A fitted model's guesses for real and hypothetical materials (not first-principles results):

Calculations on C₈H₁₆HgN₆P₂ in C2/c with ML-r2SCAN+rVV10 shifted to the HSE06 gap yield an onset of direct absorption at 1 per μm of 4.53 eV.